Estimates, from a fitted model

For each compound: ML-estimated lattice component of the thermal conductivity [W/(m K)]; ML-estimated modulus of elasticity [GPa]; ML-estimated mean atomic volume [Å³]
Sb2S0.25Se2.75 | 0.65 34.6 26.9
LiLa4As12 | 1.3 89 23.3
GeSeS | 2.8 29.6 26.3
ErNiAs | 4.5 148 17.66
ZnSiSb2 | 11 83 27.0
MgZrNi2Sb2 | 3.5 139 18.51
Sr0.047Yb0.893Sb12.07Co4 [Im-3] | 1.9 134 22.3
RbDyCdTe3 | 0.8 31.9 35.3
AuScZr | 6.6 117 20.6
Nd0.97Pr0.03CuSb2 | 2.2 77 23.5
NbAsTe | 7.2 180 20.6
Ca2In2Ge6PdRu | 1.7 102 20.5
Cu3Fe3Ca3Na3As7 | 1.9 68 19.93
Na2Zn2Ge2Pd2Se9 | 1.1 36.4 24.5
VGa2Li | 9 150 14.26
GaK3As2 | 0.8 25.0 32.1
CuIn0.33Al0.67Te2 | 4.0 58 27.8
Nb0.01SePb0.99 [Fm-3m] | 1.7 67 28.7
Cu2MgGeSe4 | 2.5 63 22.5
MoTl4S2 | 0.64 25.6 25.9
FeTlAs [P4/nmm] | 2.6 58 20.6
Bi4SnO7 | 1.2 92 15.71
SeInRu2 | 3.4 151 16.55
GeSbAs3Se7 | 0.64 41.1 25.5
Te7PbSb4 | 1.0 49.4 32.2
Sr5Al2Sn6 | 1.3 59 31.3
Ag2ZnGeTe4 | 0.8 44.7 29.6
GaSb0.8Bi0.2 | 7.1 74 29.0
SrK4As2 | 0.64 22.5 36.7
CuIn0.8Al0.2Te2 | 3.6 53 29.0
CuTiSe2 | 2.1 75 19.19
Eu0.96Fe3.92Ga0.08Sb11.94 | 1.6 125 22.6